formula & space group & system & functional & remark & result \\
\hline
Co2NbAl & I4/mmm, #139 & - & ML-r2SCAN meta-GGA & - & energy of formation -0.39 eV per atom \\
CsRbSi2O8 & C2/m, #12 & - & ML-r2SCAN meta-GGA & - & hole mass 7.1 m_e \\
Li2SeO3 & C2/c, #15 & - & ML-GW (G₀W₀@r2SCAN) & - & estimated band gap 7.29 eV \\
CsK2TaO4 & I-42m, #121 & - & ML-r2SCAN meta-GGA & - & static permittivity 6.7 \\
scandium(0001)/1L-MoSSe (Se side down) junction & - & - & ML-r2SCAN+rVV10 with HSE06 band edges & this method failed a lab check & electron barrier 0.68 eV \\
amorphous Si22Sb11Se67 & - & - & an ML model of a learned potential & - & density 3.71 g/cm³ \\
Ca2HfP2Se & P-3m1, #164 & - & ML-r2SCAN meta-GGA & - & shear modulus 55 GPa \\
YPdP3 & P2/m & (111) surface & ML-r2SCAN+rVV10 & - & work function 4.45 eV \\
NaInP2Se6 & P-31c, #163 & Ge_{P} defect & ML-HSE06 hybrid DFT & further charges may be stable & transition level above valence band (+1/0) 0.38 eV \\
bilayer La4S3Se3 & - & - & ML-r2SCAN+rVV10 & this method failed a lab check & work of separation 0.335 J/m² \\
Tm2MoO6(10-10) surface & P321, #150 & - & ML-r2SCAN meta-GGA & - & adsorption energy of OH by r2SCAN 0.51 eV \\
amorphous SrO/GeO2-doped ZrO2 (12 mol% SrO and 9 mol% GeO2) & - & - & ML-r2SCAN with HSE06's shift & a learned potential made the glass; this method failed a lab check & estimated Tauc gap 5.18 eV \\
BaHAt & P4/nmm, #129 & at 300 kelvin & ML-r2SCAN+rVV10 & - & isotopically pure lattice thermal conductivity 2.31 W/(m K) \\
Au2CuGa & P4/mmm, #123 & Ga_Au + Au_Ga antisite pair, charge: 0 & ML-r2SCAN meta-GGA & - & energy to exchange two nearby atoms 0.35 eV \\
amorphous Co69B16C9Cr6 & - & - & ML-r2SCAN meta-GGA & a learned potential made the glass & formation energy 0.14 eV/atom \\
interface between a-Hf0.6P0.4O1.6N0.4 and gallium nitride & - & - & ML-r2SCAN with hybrid band edges & a learned potential made the glass; this method failed a lab check & electron barrier 2.50 eV \\